However they are worded, all statements below give machine-learned estimates of the named method's results, not calculations or measurements. Some random noise has been added.

The ML-HSE06 capture energy (drop in energy on adding one neutral interstitial to the neutral cluster) for a single Au interstitial bound to a single Ga2V defect in germanium is 4.7 eV.
If you need the defect binding energy (pair and separate parts all uncharged, positive means bound) for the nearest-neighbour pair of interstitial Li and the Ca-on-Ge substitution in SiGe, ordered as zinc blende (the real alloy is random), ML-HSE06 gives 1.7 eV.
Entry for interstitial Ag directly beside F at a site normally held by Si in silicon: ML-HSE06 association energy (energy released on pairing, with all species neutral) = about 2.69 eV.
If you need the binding energy for a pair of adjacent defects in SiGe (F-43m) comprising a single N interstitial and N on the Ge sublattice (remark: all defects neutral), ML-HSE06 gives about 2.42 eV.
The table lists the ML-HSE06 defect-defect binding energy for SiGe, ordered as zinc blende (the real alloy is random) containing the Cr_i defect and the Pd interstitial as nearest neighbours (remark: all defects neutral) as 0.8 eV.
What does ML-HSE06 give for the pairwise binding energy of the nearest-neighbour pair of the Sn-on-Ge substitution and the Mg-on-Ge substitution in germanium (remark: all defects neutral)? 0.6 eV.
The ML-HSE06 result for the defect binding energy (pair and separate parts all uncharged, positive means bound) of Ge (Fd-3m) with Au at an interstitial site sitting right next to interstitial Mo is 1.1 eV.
Property: pairing energy (isolated neutral defects minus neutral pair, positive if bound); system: the 1NN complex of the Ge monovacancy with an interstitial Mo atom in Ge (Fd-3m); ML-HSE06 value: about 2.7 eV.
The defect binding energy (pair and separate parts all uncharged, positive means bound) obtained with ML-HSE06 for a pair of adjacent defects in SiGe, ordered as zinc blende (the real alloy is random) comprising Be at a site normally held by Si and Be at a site normally held by Ge is 0.48 eV.
Question: For silicon containing substitutional Nb and one C atom in place of a host Si atom as nearest neighbours, what is the pair stabilization energy (energy saved by combining two neutral defects into a neutral complex) in ML-HSE06? Answer: 1.7 eV.
If ML-HSE06 is used for a complex of an extra Sc atom between lattice sites and the F_i defect at nearest-neighbour separation in SiGe, ordered as zinc blende (the real alloy is random), the resulting pair dissociation energy (energy needed to split the neutral pair into isolated neutral defects) is about 1.7 eV.
In ML-HSE06, the interstitial detachment energy (cost of moving the added interstitial far from the cluster, all species neutral) associated with the defect in silicon made by adding the Li interstitial to the dopant-decorated vacancy C4V is 2.7 eV.
Note on the defect in silicon made by adding interstitial Ta to the dopant-decorated vacancy GeV: trapping energy (energy released when the neutral cluster binds one more neutral interstitial) with ML-HSE06 is 3.17 eV.
Going by ML-HSE06, the cluster binding energy (isolated neutral vacancy and dopants minus the neutral cluster) for a vacancy with one Al and two N on neighbouring lattice sites in Ge should be about 3.8 eV.
With the ML-HSE06 functional, the pairing energy (isolated neutral defects minus neutral pair, positive if bound) for a defect pair in SiGe, ordered as zinc blende (the real alloy is random) with Sc on the Si sublattice next to an interstitial Pd atom works out to 1.84 eV.
System: the Hf-on-Si substitution and Zr on a host lattice site side by side in Si (remark: all defects neutral); functional: ML-HSE06; defect-defect binding energy: 2.23 eV.
Question: For W on the Si sublattice with F at a site normally held by Ge as its nearest neighbour in SiGe (F-43m), what is the neutral complex binding energy in ML-HSE06? Answer: 2.8 eV.
